Approximate values from a learned model:

monoclinic Bi8Sb4Te9Se6S3 (space group C2/m, #12)
functional: ML-r²SCAN+rVV10
predicted gap slope with log volume: 3.3 eV

orthorhombic KTiV2PO8 (space group P212121, #19)
functional: ML-r²SCAN+U
predicted gap slope with log volume: -0.1 eV

rhombohedral Pb2La2CoW2O12 (space group R-3m, #166)
functional: ML-r²SCAN+U
predicted gap slope with log volume: 2.7 eV

monoclinic Eu2GeSe4 (space group P21, #4)
functional: ML-r²SCAN+rVV10
predicted gap slope with log volume: 0.9 eV

triclinic BaSnSi3O9 (space group P1, #1)
functional: ML-r2SCAN meta-GGA
predicted gap slope with log volume: -6.7 eV

SrLu4MnS8 (space group I-42d)
functional: ML-r²SCAN+rVV10
predicted gap slope with log volume: 4.0 eV

monoclinic GaRh3(CO3)4 (space group C2, #5)
functional: ML-r2SCAN meta-GGA
predicted gap slope with log volume: -1.9 eV

orthorhombic Sr4AlTaO8 (space group Cmmm, #65)
functional: ML-r²SCAN+U
predicted gap slope with log volume: -0.2 eV

monoclinic Mn4GaO8 (space group P2/m, #10)
functional: ML-r²SCAN+U
predicted gap slope with log volume: 2.0 eV

orthorhombic Ba2Ce(CO3)2F3 (space group Pbcn, #60)
functional: ML-r2SCAN meta-GGA
predicted gap slope with log volume: 0.2 eV

monoclinic TlCdBr2F (space group P21/m, #11)
functional: ML-r2SCAN meta-GGA
predicted gap slope with log volume: 2.1 eV

monoclinic V2CdSnSe2Te2 (space group C2, #5)
functional: ML-r2SCAN meta-GGA
predicted gap slope with log volume: 0.5 eV

Mn2TiS6 (space group C2/m)
functional: ML-r²SCAN+rVV10
predicted gap slope with log volume: 2.7 eV

monoclinic KCrP2O7 (space group P21/c, #14)
functional: ML-r²SCAN+U
predicted gap slope with log volume: -3.0 eV

monoclinic CaY2PtO6 (space group P21/c, #14)
functional: ML-r2SCAN meta-GGA
predicted gap slope with log volume: -2.7 eV

monoclinic Ba2SnSe2S2 (space group P21/m, #11)
functional: ML-r²SCAN+rVV10
predicted gap slope with log volume: 1.0 eV

triclinic C14H8NiF4N4O4 (space group P-1, #2)
functional: ML-r²SCAN+rVV10
predicted gap slope with log volume: 1.4 eV

monoclinic yttrium dichloride (space group P21/m, #11)
functional: ML-r²SCAN+rVV10
predicted gap slope with log volume: 0.7 eV

Li2PdCl6 (space group Pbcn)
functional: ML-r2SCAN meta-GGA
predicted gap slope with log volume: 0.4 eV

monoclinic Sr5Si7TeSe6 (space group Pm, #6)
functional: ML-r²SCAN+rVV10
predicted gap slope with log volume: 1.9 eV

orthorhombic NaMgVO4 (space group Cmcm, #63)
functional: ML-r2SCAN meta-GGA
predicted gap slope with log volume: -0.6 eV

orthorhombic Sr2Ni3O5 (space group Immm, #71)
functional: ML-r2SCAN meta-GGA
predicted gap slope with log volume: 1.6 eV

monoclinic Ba2Bi2O2Se3 (space group C2/m, #12)
functional: ML-r²SCAN+rVV10
predicted gap slope with log volume: 1.1 eV

triclinic Sr(AsF6)F (space group P-1, #2)
functional: ML-r2SCAN meta-GGA
predicted gap slope with log volume: 0.3 eV

rhombohedral Mn3W(NbO4)6 (space group R3, #146)
functional: ML-r²SCAN+U
predicted gap slope with log volume: -3.9 eV

rhombohedral Fe3MoO6 (space group R-3, #148)
functional: ML-r²SCAN+U
predicted gap slope with log volume: 1.1 eV

monoclinic Bi4GeS7 (space group Cm, #8)
functional: ML-r2SCAN meta-GGA
predicted gap slope with log volume: 2.3 eV

monoclinic ZrTaO4F (space group Cm, #8)
functional: ML-r2SCAN meta-GGA
predicted gap slope with log volume: -2.5 eV

CdYO(BO3) (space group Pbca)
functional: ML-r2SCAN meta-GGA
predicted gap slope with log volume: -4.2 eV

SrTeO4 (space group P21/c)
functional: ML-r2SCAN meta-GGA
predicted gap slope with log volume: -3.0 eV

Mg3Fe2O5Br2 (space group I4/mmm)
functional: ML-r²SCAN+U+rVV10
predicted gap slope with log volume: -0.3 eV

orthorhombic Li2AuPS4 (space group Pbcm, #57)
functional: ML-r²SCAN+rVV10
predicted gap slope with log volume: 2.8 eV